Estimates for ideal, clean interfaces

ML-r²SCAN+rVV10 run on tetragonal PdHg(110)/hexagonal PtSn(10-10) junction finished: work of separation = 1.65 J/m²
ML-r²SCAN+rVV10 run on rhombohedral Ba2BiSbO6(0001)/trigonal calcium iodide (0001) junction finished: work of separation = 0.23 J/m²
ML-r²SCAN+rVV10 run on Fm-3m PtIn2(111) on Fm-3m K2Pt(111) (remark: this method failed a lab check: work of separation) finished: work of separation = 0.85 J/m²
ML-r²SCAN+rVV10 run on cubic titanium nitride (100)/orthorhombic FeAl3Si2(001) junction finished: work of separation = 2.14 J/m²
ML-r²SCAN+rVV10 run on Cmcm LaRh(010) on I4/mmm TiAl3(001) finished: work of separation = 2.36 J/m²
ML-r²SCAN+rVV10 run on Fm-3m Pt(100) on P-3m1 BaMg2As2(0001) (remark: this method failed a lab check: work of separation) finished: work of separation = 2.65 J/m²
ML-r²SCAN+rVV10 run on NiAs-type rhodium monotelluride (10-10)/tetragonal silver gallium sulfide (101) junction (remark: this method failed a lab check: work of separation) finished: work of separation = 0.49 J/m²
ML-r²SCAN+rVV10 run on tetragonal copper gallium sulfide (101)/cubic SiGe(110) junction finished: work of separation = 1.28 J/m²
ML-r²SCAN+rVV10 run on A15 Nb3Au(110)/fcc gold(110) junction finished: work of separation = 4.16 J/m²
ML-r²SCAN+rVV10 run on Fm-3m Cu(110) on Im-3m Ta(100) finished: work of separation = 4.06 J/m²
ML-r²SCAN+rVV10 run on gold(001)/tin monoxide (001) (litharge type) interface (remark: this method failed a lab check: a work of adhesion's change between two substrates) finished: work of separation = 1.28 J/m²
ML-r²SCAN+rVV10 run on orthorhombic LaRh(010)/orthorhombic Ir2Si(001) junction finished: work of separation = 3.14 J/m²